| Formula | Symmetry | Method | Result |
|---|---|---|---|
| B$_3$Ba$_{12}$FeMn$_{10}$O$_{33}$ | Amm2 | ML-r²SCAN+U | hole effective mass m$_p$* 5.9 m_0 |
| F$_6$GeHg | P3$_1$12 | ML-r2SCAN meta-GGA | hole effective mass m$_p$* 3.3 m_0 |
| C$_2$CsO$_6$Yb | Pmc2$_1$ | ML-r2SCAN meta-GGA | hole effective mass m$_p$* 5.0 m_0 |
| CrO$_8$P$_2$Sb | P2$_1$/m | ML-r²SCAN+U | hole effective mass m$_p$* 3.6 m_0 |
| Cu$_{12}$K$_{14}$O$_{13}$ | Pm$\bar{3}$m | ML-r²SCAN+U | hole effective mass m$_p$* 17.5 m_0 |
| F$_4$Mn$_2$Ni | P1 | ML-r²SCAN+U | hole effective mass m$_p$* 8.7 m_0 |
| N10H10Cl2O6 | Cc | ML-r²SCAN+rVV10 | hole effective mass m$_p$* 12.1 m_0 |
| BaBiO$_9$ScV$_2$ | P2$_1$ | ML-r2SCAN meta-GGA | hole effective mass m$_p$* 6.5 m_0 |
| CeYI₅ | No. 11 | ML-r²SCAN+U | hole effective mass m$_p$* 4.5 m_0 |
| N8H6Se4 | P21/c | ML-r²SCAN+rVV10 | hole effective mass m$_p$* 2.85 m_0 |
| HfVO4F | C2/m | ML-r2SCAN meta-GGA | hole effective mass m$_p$* 4.3 m_0 |
| Ag2CdGeTe3Se | Cm | ML-HSE06 with spin-orbit coupling where it matters, averaged at 300 K | direction-averaged hole mass from HSE06 0.40 m_0 |
| BrINb | Pmn2$_1$ | ML-r²SCAN+U+rVV10 | hole effective mass m$_p$* 4.8 m_0 |
| Lu$_5$MgO$_{18}$Sc$_5$Si | Cm | ML-r2SCAN meta-GGA | hole effective mass m$_p$* 5.1 m_0 |
| In2CrVO6 | R3 | ML-r²SCAN+U | hole effective mass m$_p$* 6.2 m_0 |
| CLa$_2$N$_2$O$_4$Si | P2$_1$/c | ML-r2SCAN meta-GGA | hole effective mass m$_p$* 2.30 m_0 |